Approximate values from a learned model for possibly hypothetical materials (not first-principles results)

[ML-r2SCAN+rVV10] (211) orthorhombic MgCd3N2I2 surface [Pbca, #61]: E_vac − E_VBM = 5.27 eV